Learned estimates of DFT results for materials that may not exist (not simulated directly).

Bi2ZnFe2O8(OH)2 (P21/c) was studied in ML-r²SCAN+U, where its distance to the next conduction band of its spin equals 0.01 eV.
Within ML-DFT (r2SCAN), BiInCr2S6 (P21/m) is found to have a distance to the next conduction band of its spin of 0.02 eV.
Sr4Cu9O17 (P1) was studied in ML-r²SCAN+U, where its distance to the next conduction band of its spin equals 0.10 eV.
Mg₂VSb₃N₈ (C2/c) was studied in ML-r²SCAN+U, where its distance to the next conduction band of its spin equals 0.08 eV.
TlCrGeS3 (P21/m) was studied in ML-DFT (r2SCAN), where its distance to the next conduction band of its spin equals 0.07 eV.
AgCuPO₄ (P2₁) was studied in ML-DFT (r2SCAN), where its distance to the next conduction band of its spin equals 0.01 eV.
Within ML-r²SCAN+rVV10, AlIrCl₅ (P2₁2₁2) is found to have a distance to the next conduction band of its spin of 0.01 eV.
Ba₄CrMoF₁₆ (P1) was studied in ML-r²SCAN+U, where its distance to the next conduction band of its spin equals 0.72 eV.